Rough figures, taken from calculations and perturbed at random

With approximate HSE06, we obtain for Sn at a Hf site next to a V_Hf vacancy in monoclinic HfO2 (remark: the host may rearrange around Sn_Hf–v_Hf(-2); Sn_Hf–v_Hf can rearrange into a lower defect; the host may rearrange around v_Hf(-2)) a binding energy of the complex formed via Sn_Hf(0) + v_Hf(-2) → Sn_Hf–v_Hf(-2) of -0.01 eV. With approximate HSE06, we obtain for Cl in place of one C atom next to a C vacancy in 4H-SiC a binding energy of the +3 complex of 1.46 eV. Calculations on the C_O-Ge_Si complex in α-quartz SiO2 with approximate HSE06 (remark: C_O–Ge_Si can rearrange into a lower defect) yield a binding energy of the -1 complex of 1.18 eV. With approximate HSE06, we obtain for Ga replacing an Al atom paired with a missing N atom in wurtzite AlN [P63mc] a binding energy (positive if they attract) (between neutral defects) of 0.47 eV.